# Output of a DFT surrogate (not calculations)

Calculations on the point defect V(Se) in orthorhombic Mg5Zn5Se4S2O4 (space group Fdd2, No. 43) (defect formation energy minimized over growth conditions) with ML-r2SCAN+rVV10 with HSE06 band edges (remark: further charges may be stable) yield a formation energy with Fermi level in mid gap of 1.9 eV.
Calculations on the point defect Cd(Sb) in monoclinic Sb2(SO4)3 (space group P21/c, No. 14) (defect formation energy minimized over growth conditions) with ML-r2SCAN with HSE06 band edges (remark: further charges may be stable) yield a formation energy with Fermi level in mid gap of -0.2 eV.
Calculations on the point defect Ba(Au) in cubic Au3Sn2Hf3P6 (space group I-43m, No. 217) with an ML model of the study of a defect (r2SCAN+rVV10, against HSE06's band edges) (remark: further charges may be stable) yield a defect's formation energy in mid-gap, under the growth that favours it of 3.8 eV.
With ML-r2SCAN with HSE06 band edges, we obtain for the point defect Se(Te) in orthorhombic AgGeTe (space group Pbca, No. 61) (defect formation energy minimized over growth conditions) (remark: further charges may be stable) a formation energy with Fermi level in mid gap of 0.1 eV.
With an ML model of the study of a defect (r2SCAN, against HSE06's band edges), we obtain for the point defect Mg(i) in tetragonal CdGeAs2 (space group I-42d, No. 122) (remark: further charges may be stable) a defect's formation energy in mid-gap, under the growth that favours it of 1.6 eV.
Calculations on the point defect Cu(Hg) in trigonal HgS (space group P3221, No. 154) with an ML model of the study of a defect (r2SCAN+rVV10, against HSE06's band edges, with one trapped carrier's self-interaction removed) (remark: further charges may be stable) yield a defect's formation energy in mid-gap, under the growth that favours it of 0.6 eV.
Calculations on the point defect Cd(B) in orthorhombic MgB4 (space group Pnma, No. 62) (defect formation energy minimized over growth conditions) with ML-r2SCAN with HSE06 band edges (remark: further charges may be stable) yield a formation energy with Fermi level in mid gap of 4.4 eV.
With ML-r2SCAN with HSE06 band edges, we obtain for the point defect P(N) in trigonal Hf2N2S (space group P-3m1, No. 164) (defect formation energy minimized over growth conditions) (remark: further charges may be stable) a formation energy with Fermi level in mid gap of 2.7 eV.
Calculations on the point defect Ta(i) in monoclinic Sr2Ta2O7 (space group C2/m, No. 12) (defect formation energy minimized over growth conditions) with ML-r2SCAN with HSE06 band edges (remark: further charges may be stable) yield a formation energy with Fermi level in mid gap of 2.3 eV.
With ML-r2SCAN with HSE06 band edges, we obtain for the point defect Te(Ge) in wurtz-stannite Ag2CdGeS4 (defect formation energy minimized over growth conditions) (remark: further charges may be stable) a formation energy with Fermi level in mid gap of 1.6 eV.
Calculations on the point defect Sr(Li) in monoclinic LiPr2OsO6 (space group P21/c, No. 14) (defect formation energy minimized over growth conditions) with ML-r2SCAN with HSE06 band edges (remark: further charges may be stable) yield a formation energy with Fermi level in mid gap of 1.0 eV.
Calculations on the point defect Hg(Mg) in tetragonal Mg3HgSeS3 (space group P42/mmc, No. 131) (defect formation energy minimized over growth conditions) with ML-r2SCAN+rVV10 with HSE06 band edges (remark: further charges may be stable) yield a formation energy with Fermi level in mid gap of 0.0 eV.